Estimates for ideal, clean interfaces

NbGe2 (10-10) on top of BaSnO3 (100) by ML-r2SCAN+rVV10 (remark: this method failed a lab check: work of separation) => W_sep 2.2 J m-2